Approximate values from a learned model for possibly hypothetical materials (not calculations)

We ran ML-r2SCAN meta-GGA on tetragonal VNiAg₂S₄ (space group P4̄2m) and found that its maximum longitudinal piezoelectric stress coefficient is 0.07 C/m².

We ran ML-r2SCAN meta-GGA on LiCoH6 (space group R-3m) and found that its hole effective mass along c is 2.27 m_0.

When orthorhombic Sn₂HfSb₂ (space group Imma) is calculated with ML-r2SCAN meta-GGA, the Young's modulus (Y) is 82 GPa.

When monoclinic Fe₂Ga₃Sc₆Sr (space group P2/m) is calculated with ML-r2SCAN meta-GGA, the universal anisotropy is 0.97.